Surrogate-model predictions (not first-principles results):

When amorphous Mg1O0.73N0.18 on GaN is calculated with ML-r2SCAN with hybrid band edges (remark: a learned potential made the glass; this method failed a lab check), the conduction-band offset ΔE_c (Mg1O0.73N0.18 relative to GaN) is 0.15 eV.
When amorphous Dy0.5Zr0.5O1.5N0.17 on GaN is calculated with ML-r2SCAN with hybrid band edges (remark: a learned potential made the glass; this method failed a lab check; 4f levels left out), the conduction-band offset ΔE_c (Dy0.5Zr0.5O1.5N0.17 relative to GaN) is 1.32 eV.
When a Hf0.8Al0.2O1.9/GaAs stack is calculated with ML-r2SCAN with hybrid band edges (remark: a learned potential made the glass; this method failed a lab check), the conduction-band offset ΔE_c (Hf0.8Al0.2O1.9 relative to GaAs) is 2.18 eV.
We ran ML-r2SCAN with hybrid band edges on amorphous Sc0.8Tm0.2O1.09N0.27 on 4H-SiC (remark: a learned potential made the glass; this method failed a lab check; 4f levels left out) and found that its conduction-band offset ΔE_c (Sc0.8Tm0.2O1.09N0.27 relative to 4H-SiC) is 0.19 eV.